| formula | space group | functional | unscreened plasma frequency [eV] |
|---|---|---|---|
| tetragonal SnIn3ScLi2Ge2 | P-4m2, No. 115 | ML-r2SCAN+rVV10 | 3.30 |
| monoclinic ZrHoTbSe4 | C2/m, No. 12 | ML-r2SCAN meta-GGA | 2.72 |
| tetragonal Pd12Y3Sb | I-4m2, No. 119 | ML-r2SCAN meta-GGA | 3.15 |
| Nb4GeCo2Sn | P-6m2 | ML-r2SCAN meta-GGA | 2.03 |